Surrogate-model predictions

Calculations on VTc(111) [Pm$\bar{3}$m]/Nb$_3$Ge(111) [Pm$\bar{3}$n] with surrogate r²SCAN+rVV10 yield a separation work of 5.77 J m-2.
With surrogate r²SCAN+rVV10, we obtain for NbRu(110) [P4/mmm]/FePt(101) [P4/mmm] a separation work of 4.48 J m-2.
Calculations on NdZn(100) [Pm$\bar{3}$m]/CdTe(110) [F$\bar{4}$3m] with surrogate r²SCAN+rVV10 (remark: this method failed a lab check: work of separation) yield a separation work of 1.48 J m-2.
Calculations on Sr$_2$Nb$_2$O$_7$(010) [Cmc2$_1$]/CdSiAs$_2$(101) [I$\bar{4}$2d] with surrogate r²SCAN+rVV10 yield a separation work of 0.41 J m-2.
Calculations on AgI(100) [F$\bar{4}$3m]/HfO$_2$(11$\bar{1}$) [P2$_1$/c] with surrogate r²SCAN+rVV10 yield a separation work of 0.38 J m-2.
With surrogate r²SCAN+rVV10, we obtain for Lu(10$\bar{1}$0) [P6$_3$/mmc]/V(110) [Im$\bar{3}$m] a separation work of 3.58 J m-2.
Calculations on ErAuSn(110) [F$\bar{4}$3m]/NaI(100) [Fm$\bar{3}$m] with surrogate r²SCAN+rVV10 yield a separation work of 0.6 J m-2.
Calculations on Ama2 Sr2GeSe4(100) on Fm-3m Mg2Si(110) with surrogate r²SCAN+rVV10 yield a separation work of 0.81 J m-2.
With surrogate r²SCAN+rVV10, we obtain for Ba$_3$MgNb$_2$O$_9$(10$\bar{1}$2) [P$\bar{3}$m1]/CdS(110) [F$\bar{4}$3m] a separation work of 0.81 J m-2.
Calculations on Nb$_2$GaC(10$\bar{1}$0) [P6$_3$/mmc]/WTe$_2$(001) [Pmn2$_1$] with surrogate r²SCAN+rVV10 yield a separation work of 0.93 J m-2.
Calculations on PtCoO$_2$(0001) [R$\bar{3}$m]/Nb$_3$Al$_2$C(100) [P4$_1$32] with surrogate r²SCAN+rVV10 yield a separation work of 5.99 J m-2.
With surrogate r²SCAN+rVV10, we obtain for Lu(10$\bar{1}$1) [P6$_3$/mmc]/ZnTe(110) [F$\bar{4}$3m] (remark: this method failed a lab check: work of separation) a separation work of 1.91 J m-2.
Calculations on Pd$_5$B$_2$(100) [C2/c]/GaAs(110) [F$\bar{4}$3m] with surrogate r²SCAN+rVV10 (remark: this method failed a lab check: work of separation) yield a separation work of 1.75 J m-2.
Calculations on MoSi$_2$(110) [I4/mmm]/ScSi(010) [Cmcm] with surrogate r²SCAN+rVV10 yield a separation work of 2.8 J m-2.
With surrogate r²SCAN+rVV10, we obtain for BaNb$_4$O$_6$(100) [P4/mmm]/NbO(100) [Pm$\bar{3}$m] a separation work of 5.09 J m-2.
Calculations on Hf-ended HfB$_2$(0001) covered by NiAl(110) with surrogate r²SCAN+rVV10 (remark: this method has passed no lab check, and failed one on pairs that react) yield an ideal work of separation (W$_{sep}$) of 4.19 J m-2.